Surrogate-model predictions

Q: What does ML-r²SCAN+rVV10 give for Hf3Te2(001) grown on Lu(0001)?
A: The work of separation per unit area is 1.63 J/m2.

Q: What does ML-r²SCAN+rVV10 give for Cmcm LaRh(010) on R3c Ag3AsS3(11-20) (remark: this method failed a lab check: work of separation)?
A: The work of separation per unit area is 1.95 J/m2.

Task: estimate the ML-r²SCAN+rVV10 result for Ru(10-11) grown on MgV2O6(001) (remark: this method failed a lab check: work of separation).
Answer: work of separation per unit area 1.6 J/m2

Task: estimate the ML-r²SCAN+rVV10 result for NiAl(110) grown on NbPd3(001).
Answer: work of separation per unit area 4.02 J/m2

Task: estimate the ML-r²SCAN+rVV10 result for LaZn(111) grown on BaSi2O5(100) (remark: this method failed a lab check: work of separation).
Answer: work of separation per unit area 0.98 J/m2

Q: What does ML-r²SCAN+rVV10 give for YPt2(110) grown on Th(111)?
A: The work of separation per unit area is 3.62 J/m2.

Task: estimate the ML-r²SCAN+rVV10 result for Ir(100) grown on SiC(100) [F-43m] (remark: this method failed a lab check: work of separation).
Answer: work of separation per unit area 6.4 J/m2

Task: estimate the ML-r²SCAN+rVV10 result for P21/m HfS3(001) on P-3m1 CaMg2As2(0001).
Answer: work of separation per unit area 0.54 J/m2

Q: What does ML-r²SCAN+rVV10 give for Zr3AlN(001) grown on MgO(100) (remark: this method failed a lab check: work of separation)?
A: The work of separation per unit area is 0.82 J/m2.

Q: What does ML-r²SCAN+rVV10 give for ZrN(100) grown on Bi12GeO20(100) (remark: this method failed a lab check: work of separation)?
A: The work of separation per unit area is 2.07 J/m2.

Task: estimate the ML-r²SCAN+rVV10 result for Al(001) on zircon-structured ZrSiO4(101) (remark: this method failed a lab check: a work of adhesion's change between two substrates).
Answer: interface separation energy 1.39 J/m2

Task: estimate the ML-r²SCAN+rVV10 result for Ce(001) on anti-anatase-structured Mo2N(001) (remark: this method has passed no lab check, and failed one on pairs that react).
Answer: interface separation energy 3.09 J/m2

Task: estimate the ML-r²SCAN+rVV10 result for Pd3Te2(010) grown on Ac2O3(01-11) (remark: this method failed a lab check: work of separation).
Answer: work of separation per unit area 1.3 J/m2

Task: estimate the ML-r²SCAN+rVV10 result for MoP2(010) grown on CsAgO(110) (remark: this method failed a lab check: work of separation).
Answer: work of separation per unit area 0.57 J/m2

Q: What does ML-r²SCAN+rVV10 give for Rb2O(110) grown on BaSnO3(110)?
A: The work of separation per unit area is 0.96 J/m2.

Task: estimate the ML-r²SCAN+rVV10 result for MgPd(110) grown on AlTaO4(001) (remark: this method failed a lab check: work of separation).
Answer: work of separation per unit area 1.24 J/m2

Q: What does ML-r²SCAN+rVV10 give for Y(0001) on wolframite-structured MgWO4(−111) (remark: this method failed a lab check: a work of adhesion's change between two substrates)?
A: The interface separation energy is 2.66 J/m2.

Q: What does ML-r²SCAN+rVV10 give for Nb(110) on fluorite-structured SrF2(111) (remark: this method failed a lab check: a work of adhesion's change between two substrates)?
A: The interface separation energy is 0.59 J/m2.

Task: estimate the ML-r²SCAN+rVV10 result for VIr3(111) grown on ZrGe2(010).
Answer: work of separation per unit area 3.84 J/m2

Q: What does ML-r²SCAN+rVV10 give for ScPd3(110) grown on SrTl(110)?
A: The work of separation per unit area is 2.79 J/m2.

Q: What does ML-r²SCAN+rVV10 give for Ag(111) grown on Cu2CdGeSe4(001) (remark: this method failed a lab check: work of separation)?
A: The work of separation per unit area is 0.86 J/m2.

Q: What does ML-r²SCAN+rVV10 give for CuAu(101) on CoO-ended PtCoO2(01−11) (delafossite structure) (remark: this method has passed no lab check, and failed one on pairs that react)?
A: The interface separation energy is 1.99 J/m2.

Task: estimate the ML-r²SCAN+rVV10 result for CuCl(110) grown on ZnTe(110).
Answer: work of separation per unit area 0.2 J/m2

Q: What does ML-r²SCAN+rVV10 give for TaS2(0001) grown on NbTe2(20-1)?
A: The work of separation per unit area is 0.35 J/m2.

Q: What does ML-r²SCAN+rVV10 give for Co(0001) on N-terminated ε-Fe2N-structured Ta2N(11−21) (remark: this method has passed no lab check, and failed one on pairs that react)?
A: The interface separation energy is 3.13 J/m2.

Task: estimate the ML-r²SCAN+rVV10 result for P4/mmm K2PdCl4(111) on R-3m RbYS2(10-11).
Answer: work of separation per unit area 0.61 J/m2

Q: What does ML-r²SCAN+rVV10 give for TiAl3(101) grown on InSb(100) (remark: this method failed a lab check: work of separation)?
A: The work of separation per unit area is 1.95 J/m2.

Q: What does ML-r²SCAN+rVV10 give for Pnma Ru2Si(001) on Fd-3m ZnGa2O4(111) (remark: this method failed a lab check: work of separation)?
A: The work of separation per unit area is 2.46 J/m2.

Q: What does ML-r²SCAN+rVV10 give for Pm-3m HoRh(110) on P21/c NdCuS2(001) (remark: this method failed a lab check: work of separation)?
A: The work of separation per unit area is 1.83 J/m2.

Task: estimate the ML-r²SCAN+rVV10 result for TmTl(110) grown on YAg(110).
Answer: work of separation per unit area 2.2 J/m2

Q: What does ML-r²SCAN+rVV10 give for ZnO(10-10) grown on MnF2(110)?
A: The work of separation per unit area is 0.87 J/m2.

Q: What does ML-r²SCAN+rVV10 give for ScAl3(110) grown on AgCl(110) (remark: this method failed a lab check: work of separation)?
A: The work of separation per unit area is 1.99 J/m2.